Calculated results with some random noise added

[approximate HSE06] wurtzite gallium nitride, arsenic incorporated on the nitrogen sublattice paired with phosphorus incorporated on the nitrogen sublattice: (+1/+2) defect level above the top of the valence band = 0.97 eV
[approximate HSE06] HZO (HfZrO4) [Pc], missing oxygen atom paired with interstitial hydrogen, an ordered alloy: complex binding energy (v_O[+2] + H_i[+1] ⇌ (v_O–H_i)[+3], positive if bound) = 0.1 eV
[approximate HSE06] wurtzite AlN [P63mc], C on N's site next to Li on Al's site (remark: C_N–Li_Al can rearrange into a lower defect): complex binding energy (Fermi level at the conduction band minimum, positive if bound) = -1.52 eV
[approximate HSE06] m-hafnium oxide, nitrogen incorporated on the oxygen sublattice paired with sulfur incorporated on the oxygen sublattice (remark: N_O–S_O(+5) may not be converged; the host may rearrange around N_O–S_O(+3); a level of N_O–S_O may be missing): (+3/+5) defect level above the top of the valence band = 1.72 eV
[approximate HSE06] alpha-quartz silica [P3_221], sulfur incorporated on the oxygen sublattice paired with interstitial fluorine (remark: F_i can rearrange into a lower defect): complex binding energy (S_O[0] + F_i[0] ⇌ (S_O–F_i)[0], positive if bound) = 2.09 eV
[approximate HSE06] h-BN [P63/mmc], B on N's site next to interstitial H: complex binding energy (B_N[0] + H_i[+1] ⇌ (B_N–H_i)[+1], positive if bound) = 0.51 eV
[approximate HSE06] diamond cubic silicon, vacancy paired with interstitial oxygen: complex binding energy (v_Si[+1] + O_i[0] ⇌ (v_Si–O_i)[+1], positive if bound) = 1.76 eV
[approximate r2SCAN] HfSiO4 [I41/amd], S migration by the interstitial mechanism, zircon-type, charge -2 (remark: In r2SCAN a form with the displaced host atom further from the guest, or the host further rearranged, lies up to 0.7 eV below the lowest compact form): migration energy along [0 0 1] = 0.42 eV
[approximate HSE06] beta-gallium oxide [C2/m], hafnium incorporated on the gallium sublattice paired with nitrogen incorporated on the oxygen sublattice: (+2/+3) defect level above the top of the valence band = 1.03 eV
[approximate HSE06] carbon (C) [Fd-3m], substitutional sulfur impurity paired with the carbon self-interstitial (remark: the host may rearrange around S_C–C_i(0)): complex binding energy (S_C[0] + C_i[0] ⇌ (S_C–C_i)[0], positive if bound) = 6.16 eV
[approximate r2SCAN] alumina (Al2O3) [C2/m], diffusion of interstitial beryllium, θ-phase, doubly positive: migration energy along [0 1 0] = 1.11 eV
[approximate HSE06] antiferrodistortive strontium titanate, lanthanum incorporated on the strontium sublattice paired with a missing oxygen atom (remark: sensitive to the host's soft mode; the perfect host can distort, which the reference lacks): complex binding energy (Fermi level in the middle of the gap, positive if bound) = -0.16 eV
[approximate HSE06] cubic boron arsenide, beryllium incorporated on the boron sublattice paired with beryllium incorporated on the boron sublattice: complex binding energy (Be_B[-1] + Be_B[-1] ⇌ (Be_B–Be_B)[-2], positive if bound) = -0.52 eV
[approximate r2SCAN] indium oxide (In2O3) [Ia-3], tin–vacancy pair moving on the indium sublattice, bixbyite, doubly negative: migration barrier for 3D diffusion = 2.3 eV
[approximate HSE06] zinc-blende GaAs [F-43m], Be on Ga's site next to Ga on As's site: complex binding energy (neutral pair from neutral constituents, positive if bound) = 0.46 eV
[approximate HSE06] rutile tin dioxide, antimony incorporated on the tin sublattice paired with tantalum incorporated on the tin sublattice: complex binding energy (Sb_Sn[+1] + Ta_Sn[+1] ⇌ (Sb_Sn–Ta_Sn)[+2], positive if bound) = -0.37 eV
[approximate HSE06] monoclinic ZrO2 [P21/c], Cl on O's site next to interstitial O (remark: Cl_O–O_i(+3) has rearranged away from the named sites): complex binding energy (Cl_O[+1] + O_i[+2] ⇌ (Cl_O–O_i)[+3], positive if bound) = 0.41 eV
[approximate HSE06] hexagonal La2O3 [P-3m1], F on O's site next to a vacancy of O: (+2/+3) defect level above the top of the valence band = 3.62 eV
[approximate HSE06] zinc-blende InP [F-43m], Zn on In's site next to Zn on In's site: complex binding energy (Fermi level at the conduction band minimum, positive if bound) = -0.15 eV
[approximate HSE06] 2H-tungsten disulfide, rhenium incorporated on the tungsten sublattice paired with interstitial hydrogen (remark: the donor level of Re_W is probably too deep): complex binding energy (Fermi level in the middle of the gap, positive if bound) = 0.47 eV
[approximate HSE06] 4H-SiC [P63mc], O on C's site next to S on C's site: (0/+1) defect level below the bottom of the conduction band = 0.31 eV